Neural-network predictions for real and hypothetical materials.

Calculations on amorphous Si76Al24 oxynitride with 50% N with ML-r2SCAN+rVV10 (remark: a learned potential made the glass) yield an elastic modulus of 172 GPa.